Machine-learning estimates for materials that may not exist (not first-principles results).

With ML-HSE06, we obtain for Al<sub>3</sub>Pb<sub>2</sub>F<sub>17</sub> in C2/m an estimated band gap E<sub>g</sub> of 4.55 eV.
With ML-r2SCAN, we obtain for PtP<sub>4</sub> in C2/c an E<sub>form</sub> of -0.43 eV per atom.
Calculations on Ti9ScZn2 in P4/mmm with ML-r2SCAN yield an E<sub>form</sub> of -0.04 eV per atom.
With ML-r2SCAN, we obtain for NaZnB<sub>3</sub>MoO<sub>9</sub> in C2/c an effective hole mass of 5.2 mₑ.
With ML-r2SCAN, we obtain for Pb<sub>3</sub>Pt on an amorphous Al<sub>2</sub>O<sub>3</sub> substrate, with 7 interfacial O atoms per nm² (remark: a learned potential made the glass) an unrelaxed W<sub>ad</sub> of 2.07 J/m^2.
Calculations on amorphous Sb14Se86 with an ML model of a learned potential yield a volumetric mass density of 4.53 g cm⁻³.
With ML-r2SCAN, we obtain for the (100) surface of Ti2Pt7Se17 in P21/m a meta-GGA (r2SCAN) adsorption energy for *O of 1.46 eV.
Calculations on the Va<sub>Be</sub> defect in BeRh<sub>2</sub>Se<sub>4</sub> in Fd-3m (growth conditions giving the lowest defect formation energy) with ML-r2SCAN with HSE06 band edges (remark: further charges may be stable) yield a formation energy for E<sub>F</sub> in the middle of the band gap of 0.75 eV.
With ML-HSE06, we obtain for Al on La's site in La2Cu2O2TeS in P4mm (remark: further charges may be stable) a charge-state transition level (-/0) referenced to the VBM of 1.63 eV.
Calculations on Sr<sub>2</sub>MgSbAs in P2<sub>1</sub>/m with ML-r2SCAN+rVV10 yield an average electron effective mass of 0.41 mₑ.
Calculations on Sr<sub>9</sub>Na<sub>2</sub>Zn<sub>4</sub>O<sub>14</sub> in C2/m with ML-DD-r2SCANH with spin-orbit coupling yield an estimated band gap E<sub>g</sub> of 5.23 eV.
With ML-r2SCAN+rVV10, we obtain for a film of Fe(110) on Mo<sub>5</sub>Si<sub>3</sub>(101) (W5Si3 type) (remark: this method failed a lab check) a work of interfacial separation per unit area of 4.46 J/m^2.
Calculations on the W<sub>2</sub>Bi<sub>3</sub>O<sub>15</sub>(10-2) surface in P2<sub>1</sub> with ML-r2SCAN+U+rVV10 yield an ionisation energy of 7.58 eV.
Calculations on the (110) surface of Pd9Cu2Y2Tl2In2Pb in Amm2 with ML-r2SCAN yield a meta-GGA (r2SCAN) adsorption energy for *Cl of -1.89 eV.
With ML-r2SCAN, we obtain for Mo<sub>3</sub>Cr<sub>3</sub>Ga<sub>2</sub> in R32 an orientation-averaged linear expansion coefficient α(300 K) of 9.0 ×10⁻⁶ K⁻¹.
With ML-r2SCAN, we obtain for In8Hf2O15 in C2/c a modulus of rigidity of 57 GPa.
With an ML model of a dielectric-dependent hybrid+SOC, we obtain for β-Al0.75In0.25GaO3/β-AlGaO3 on β-In0.25Ga1.75O3(−201) (remark: this method failed a lab check) a valence-band edge of β-Al<sub>0.75</sub>In<sub>0.25</sub>GaO<sub>3</sub> above that of β-AlGaO<sub>3</sub> of 0.18 eV.
Calculations on WPdZn in Imma with ML-r2SCAN yield a modulus of rigidity of 106 GPa.
Calculations on amorphous Se<sub>0.58</sub>Nb<sub>0.29</sub>As<sub>0.13</sub> with ML-r2SCAN with HSE06's shift (remark: a learned potential made the glass; this method failed a lab check) yield an estimated band gap energy by the Tauc method of 1.70 eV.
Calculations on H<sub>31</sub>C<sub>16</sub>N<sub>7</sub>Cl<sub>2</sub> in P2<sub>1</sub>/c with ML-r2SCAN+rVV10 yield an estimated band gap E<sub>g</sub> of 3.94 eV.
Calculations on crystalline IrW on amorphous HfO2 with 2 O/nm² between them with ML-r2SCAN (remark: a learned potential made the glass; this method failed a lab check) yield an effective work function of the metal on the dielectric of 4.59 eV.
With ML-r2SCAN, we obtain for SnSeO<sub>4</sub> in Pna2<sub>1</sub> (remark: without LO-TO splitting) a maximum zone-center phonon frequency (no LO-TO splitting) of 871 cm-1.
Calculations on LaSb<sub>3</sub>O<sub>9</sub> in Cmcm with ML-r2SCAN yield a bulk modulus K of 145 GPa.
With ML-DD-RSH-CAM, we obtain for the Va<sub>Ag</sub> defect in Ag<sub>2</sub>InFeO<sub>4</sub> in P-3m1 (remark: further charges may be stable) a charge-state transition level (-/0) referenced to the VBM of 0.54 eV.
With ML-r2SCAN, we obtain for Dy<sub>6</sub>Mn<sub>2</sub>Al<sub>3</sub>Cd<sub>2</sub>Sn<sub>3</sub> in Amm2 a bulk modulus K of 72 GPa.
With ML-r2SCAN, we obtain for W<sub>4</sub>Ga<sub>2</sub>C<sub>3</sub> in P-6m2 a bulk modulus K of 264 GPa.
With ML-r2SCAN+rVV10 with HSE06 band edges, we obtain for the K<sub>2</sub>SiF<sub>6</sub>(111) (Fm-3m)/AlAs(110) (F-43m) interface a valence-band edge of K<sub>2</sub>SiF<sub>6</sub> above that of AlAs of -4.39 eV.
Calculations on RhAsSe in R3 with ML-r2SCAN+rVV10 yield an estimated band gap E<sub>g</sub> of 0.95 eV.
With ML-r2SCAN, we obtain for amorphous Ge71Si21Al8 oxide (remark: a learned potential made the glass) a static relative permittivity of 5.28.
With ML-r2SCAN, we obtain for a pair of U_Si and Si_U antisite defects in UFeSi in Pnma (charge: 0) a swap energy ΔE<sub>swap</sub> for two nearby atoms of 3.02 eV.
Calculations on Cmc21 Al4CO4(110) on Imma Zn2SnO4(101) [spinel (111)] with ML-r2SCAN+rVV10 with HSE06 band edges yield a valence-band edge of Al<sub>4</sub>CO<sub>4</sub> above that of Zn<sub>2</sub>SnO<sub>4</sub> of 0.44 eV.
Calculations on Nd2CuGe2O8 in Cm with ML-r2SCAN yield an average electron effective mass of 15.1 mₑ.